A fitted model's guesses (not simulated directly):

When lithium aluminum lanthanum sulfide (Li2AlLaS4) (No. 1) is calculated with ML-r²SCAN shifted to the HSE06 gap, the double refraction for 589 nm light is 0.043.
We ran ML-r²SCAN+rVV10 shifted to the HSE06 gap on cesium barium oxide (Cs2Ba2O3) (No. 12) and found that its double refraction for 589 nm light is 0.119.